Surrogate-model predictions

crystal  symmetry  case  method  remark  result
HfO2  -  Pd(i) with charge +3, polar orthorhombic  surrogate r2SCAN  -  migration enthalpy 2.94 eV
α-quartz SiO2  -  nearest-neighbor pair of a Cr_i interstitial and C substituting for Si  ML-estimated HSE06  shallow levels aren't counted  distance of the -1/-2 level below the conduction band 0.49 eV
Si2N2O  Cmc21  interstitial H next to interstitial vanadium (V, which isn't a vacancy)  surrogate hybrid DFT (HSE06)  shallow levels aren't counted  E(1-/0) - E$_{VBM}$ 5.5 eV
HfZrO4  Pc  complex of C at an O site and a Cu atom at an interstitial site, an ordered alloy  estimated HSE06  -  defect-pair binding energy for C_O(-2) + Cu_i(+1) → C_O–Cu_i(-1) 1.37 eV
α-Al2O3  -  nearest-neighbor pair of substitutional zinc on the aluminum sublattice and gallium on the oxygen site  ML-predicted HSE06  -  binding energy (attraction positive) for Ga_O(+1) + Zn_Al(-1) → Ga_O–Zn_Al(0) 1.09 eV
4H-SiC  -  Mn interstitial with Mn at an interstitial site as its nearest neighbour  ML-predicted HSE06  -  energy released by the reaction Mn_i(+1) + Mn_i(+2) → Mn_i–Mn_i(+3) 0.22 eV
diamond cubic Si  -  P_Si-Si_i pair  ML-HSE06  shallow levels aren't counted  thermodynamic 0/-1 level above the valence band 0.83 eV
tetragonal ZrO₂  -  interstitial vanadium diffusion, 2+ charge state  ML-predicted HSE06  -  migration barrier 2.64 eV
AlN  P63mc  rhenium migration by the vacancy mechanism, wurtzite, on Al's site, paired with a vacancy of Al, charge -3  ML-r2SCAN  -  migration barrier 2.83 eV
c-In2O3  -  Cl atom occupying an O site next to a Mo_In substitution  ML-estimated HSE06  -  binding energy (positive if they attract) (between neutral defects) -0.46 eV
BN  F-43m  Sn on B's site next to interstitial vanadium (V, which isn't a vacancy)  ML-HSE06 hybrid DFT  -  association energy for (Sn_{B}–vanadium_{i})⁰ formed from Sn_{B}⁺¹ + vanadium_{i}⁻¹ (positive means attraction) 2.7 eV
rock-salt MgO  -  Cd_i, q = 0  estimated HSE06  -  migration energy 0.78 eV
monoclinic Ga2O3  -  interstitial O immediately neighbouring substitutional Ta on the Ga site  estimated HSE06  shallow levels aren't counted  transition level above valence band (+2/0) 2.03 eV
zinc-blende BAs  -  Mo on interstitial sites in the +4 charge state  ML-estimated r2SCAN  -  migration barrier 2.88 eV
β-Si3N4  -  substitutional Zr on the Si site next to a single Zn atom replacing Si  surrogate HSE06  -  neutral complex dissociation energy 0.41 eV
diamond  -  complex of a bismuth atom occupying a carbon site and germanium at a carbon site  ML-predicted HSE06  -  binding energy at E_F = mid-gap -2.04 eV
hexagonal La2O3  P-3m1  Nb on La's site next to interstitial H  ML-predicted HSE06  -  association energy for Nb_La(0) + H_i(-1) → Nb_La–H_i(-1) 0.28 eV
zinc-blende GaAs  -  substitutional magnesium on the gallium sublattice paired with a manganese atom occupying a gallium site  ML-HSE06  shallow levels aren't counted  0/-1 thermodynamic level (from VBM) 0.35 eV
BeO  -  Se_i in charge state +2, wurtzite  ML-estimated HSE06  -  long-range migration barrier 2.24 eV
zinc-blende GaP  F-43m  interstitial Mn atom and one Be atom in place of a host Ga atom side by side  estimated HSE06  -  binding energy with pair and constituents neutral 2.06 eV
LiTaO3  -  mobile interstitial Ge in charge state +4, rhombohedral  ML-predicted HSE06  -  migration barrier 2.49 eV
rutile SnO2  -  Mg_Sn-Mg_Sn pair  surrogate HSE06  shallow levels aren't counted  ε(-2/-3) above the valence band maximum 2.18 eV
zinc-blende ZnSe  F-43m  Ge on Zn's site next to In on Zn's site  ML-HSE06  -  complex binding energy for total charge +1 0.19 eV
rhombohedral LaAlO3  R-3c  Mg substituting for Al adjacent to Nb at a site normally held by Al  surrogate HSE06  -  equilibrium binding energy at the valence band's top -0.09 eV